orthorhombic FrGeF5 (Imma, #74)
functional: ML-r²SCAN
static dielectric constant ε_0: 5.55